Crystal & Space group & Method & Result \\
\hline
C12H15Cl3 & P63/m & ML-HSE06 & estimated energy band gap 5.44 eV \\
Sc$_{5}$Pd$_{4}$In(103) surface & No. 123 & ML-r²SCAN & E$_{vac}$ − E$_{F}$ 3.62 eV \\
TiO$_{2}$(101) (I4$_{1}$/amd)/cubic FeSi(100) interface & - & ML-r2SCAN+rVV10 with HSE06 band edges & valence band offset of TiO$_{2}$ with respect to FeSi -2.67 eV \\
Zr$_{3}$Te$_{4}$(201) surface & No. 65 & ML-RPBE & O adsorption energy (RPBE) -1.25 eV \\